Compound; Space group; Functional; Remark; Result
B2CuO4; Pa-3; ML-r2SCAN; -; estimated ∂E_g/∂(ln V) -0.66 eV
Cr4HgS8; F-43m; ML-r2SCAN; -; energetic preference for ferromagnetism over the lowest-lying alternative ordering 19 meV per magnetic atom
Ir(001) on top of LiYF4(112); -; ML-r²SCAN+rVV10; this method failed a lab check; W_adh (upper limit 2 × metal surface energy) 0.61 J/m^2
B2CaSi2Te8; P21; ML-r²SCAN shifted to the HSE06 gap; -; static refractive index n(0) 2.87